Values estimated by a neural network for possibly hypothetical materials

Bi3ScO6 in Cmc21
functional: ML-r2SCAN shifted to the HSE06 gap
static electronic birefringence: 0.052

Br6Cs2InTi in #12
functional: ML-r2SCAN+U+rVV10 shifted to the HSE06 gap
static electronic birefringence: 0.049

Er2NiO4 in #63
functional: ML-r2SCAN shifted to the HSE06 gap
static electronic birefringence: 0.070

Co2LaMgO6 in #146
functional: ML-r2SCAN+U shifted to the HSE06 gap
static electronic birefringence: 0.079

Br9C2Er5 in #14
functional: ML-r2SCAN+rVV10 shifted to the HSE06 gap
static electronic birefringence: 0.109

KNiRuF6 in P3
functional: ML-r2SCAN+U shifted to the HSE06 gap
static electronic birefringence: 0.038

AgCaCoF6 in #1
functional: ML-r2SCAN+U shifted to the HSE06 gap
static electronic birefringence: 0.099

C15H14F3P3O3 in P-1
functional: ML-r2SCAN+rVV10 shifted to the HSE06 gap
static electronic birefringence: 0.155